Estimates for ideal, clean interfaces

crystal & theory & work of interfacial separation [J m-2] \\
\hline
WP2 (021) on NbP (101) & estimated r²SCAN+rVV10 & 2.33 \\